Estimated by a model fitted to DFT

formula; functional; W_sep [J/m2]
antiperovskite Ti3InN(100) covered by AlB2-type YSi2(10-11); ML-predicted r2SCAN+rVV10; 2.48